To the reader: each result here is what a machine-learned model estimates the named functional would give, not a calculation or measurement. Some random noise has been added.

Estimated pair dissociation energy (energy needed to split the neutral pair into isolated neutral defects) for the first-neighbour pair formed by a single Mg atom replacing W and S on the Se sublattice in 1L-WSe2 (ML-predicted HSE): 0.76 eV.
For a system consisting of the F interstitial at the interface of TiIr on germanium(001) (remark: an idealized interface), the ML-predicted r²SCAN interface segregation energy is about -1.6 eV.
Checked the ML-predicted r²SCAN work of separation (relaxed separated slabs minus the joined interface, per unit area, with the impurity on its preferred side) for the antimony(0001)/monazite-type lanthanum phosphate (010) stack with 7.0 atoms of S per square nanometre between the layers (remark: not checked against measurements) and got about 0.31 J m-2.
For a system consisting of the zirconium(0001)/Hf-terminated aluminium diboride-type hafnium diboride (0001) stack with 13.5 atoms of O per square nanometre between the layers (remark: this method has passed no lab check, and failed one on pairs that react), the ML-predicted r²SCAN+rVV10 film-substrate work of separation (including relaxation, with the impurity remaining on the surface where it is more stable) is about 3.0 J m-2.
The short answer is that the ML-predicted r²SCAN+rVV10 separation energy per unit area (after relaxation, impurity kept on the side that minimizes the energy) for hafnium(0001)/zirconia(210) (polar orthorhombic hafnia type) with 6.0 atoms of H per square nanometre between film and substrate (remark: this method failed a lab check: a work of adhesion's change between two substrates) is 2.0 J m-2.
Estimated complex binding energy (energy released on pairing) for neutral defects for the complex formed by an iron substitutional and a copper interstitial ($\mathrm{Fe_{Ge}}$–$\mathrm{Cu_{i}}$) in Ge (ML-predicted HSE): about 1.6 eV.
Within ML-predicted r²SCAN+rVV10, the relaxed separation work for CuAu(101) on rock salt-type lithium fluoride (001) with S at a coverage of 0.58 ML trapped beneath the film (remark: this method failed a lab check: a work of adhesion's change between two substrates) comes to 0.52 J m-2.
If ML-predicted HSE is used for a vacancy decorated with four Mg on adjacent substitutional sites in germanium with an interstitial vanadium atom attached, the resulting interstitial binding energy (relative to the existing neutral cluster and a distant neutral interstitial, positive if bound) is about 2.2 eV.
Method: ML-predicted HSE; property: binding energy (positive if they attract) (between neutral defects); structure: a Nb_Ti-Fe_Ti pair in rutile titanium(IV) oxide; value: about 2.9 eV.
Method: ML-predicted r²SCAN; property: interfacial segregation energy; structure: Ga on a host lattice site at the silicon(110) face beneath a layer of gallium (α-gallium) (remark: an idealized interface); value: -0.5 eV.
